Predictions of a model fitted to DFT for materials that may not exist (not simulated directly):

When tetragonal Co4TiLuB4 (P4/mmm) is calculated with ML-r2SCAN, the net moment is 0.00 μB per atom.